These calculated values have been blurred a little, so none is exact

At the approximate HSE level, a vacancy of As next to a vacancy of In in CuAu-I ordered InGaAs2 (space group P-4m2) (an ordered alloy) (remark: v_In can rearrange into a lower defect) shows an Eb (isolated defects minus complex) for V_As^{+} + V_In^{-} -> (V_As–V_In)^{0} of 1.33 eV.

At the approximate HSE level, a nearest-neighbor N_O–Ta_Hf pair in monoclinic ordered Hf0.5Zr0.5O2 (space group Pc, monoclinic) (an ordered alloy) shows an Eb (isolated defects minus complex) for Fermi energy at mid-gap of 0.46 eV.

According to approximate HSE, a nearest-neighbor Al_In–N_O pair in bixbyite In2O3 (space group Ia-3, cubic) has an Eb (isolated defects minus complex) for Al_In^{0} + N_O^{0} -> (Al_In–N_O)^{0} of 0.76 eV.

At the approximate HSE level, a nearest-neighbor Si_C–H_i pair in 4H-SiC shows an Eb (isolated defects minus complex) for Si_C^{0} + H_i^{-} -> (Si_C–H_i)^{-} of 0.63 eV.

At the approximate HSE level, Ca on Al's site next to Sc on Al's site in wurtzite AlN (space group P63mc) shows an Eb (isolated defects minus complex) for Fermi energy at the valence band edge of 0.01 eV.

According to approximate HSE, a nearest-neighbor S_O–W_Hf pair in monoclinic HfO2 (remark: a level of S_O–W_Hf may be missing) has an Eb (isolated defects minus complex) for S_O^{0} + W_Hf^{-} -> (S_O–W_Hf)^{-} of 0.93 eV.

At the approximate HSE level, a nearest-neighbor N_O–Zr_Al pair in alpha-Al2O3 shows an Eb (isolated defects minus complex) for N_O^{-} + Zr_Al^{0} -> (N_O–Zr_Al)^{-} of 0.15 eV.

According to approximate HSE, a nearest-neighbor V_O–H_i pair in monoclinic ZrO2 (space group P21/c, monoclinic) has an Eb (isolated defects minus complex) for V_O^{0} + H_i^{-} -> (V_O–H_i)^{-} of 0.55 eV.

At the approximate r²SCAN level, diffusion of interstitial Si in rhombohedral LaAlO3 (space group R-3c, rhombohedral) (q=0) (remark: r2SCAN's barrier changed by -0.34 eV from the smaller supercell to the larger, so it may not be converged in the cell's size) shows a migration barrier for 3D percolation of 1.63 eV.

At the approximate HSE level, a nearest-neighbor N_O–S_O pair in monoclinic Ga2O3 (remark: N_O–S_O(+5) may not be converged; the host may rearrange around N_O–S_O(+5)) shows an ε(5+/3+) − Ev of 1.15 eV.

At the approximate HSE level, a nearest-neighbor H_i–N_i pair in Ga1 N1 shows an ε(2+/+) − Ev of -0.22 eV.

According to approximate HSE, a nearest-neighbor B_Si–N_O pair in hafnon (HfSiO4) has an Eb (isolated defects minus complex) for B_Si^{-} + N_O^{0} -> (B_Si–N_O)^{-} of 0.58 eV.